Machine-learning estimates, not calculations

At the estimated r²SCAN+rVV10 level, Zn(0001)/SrGa₄(101) shows a work of separation per unit area of 1.25 J/m^2. According to estimated r²SCAN+rVV10, RuS₂(100)/KZnF₃(100) has a work of separation per unit area of 0.83 J/m^2.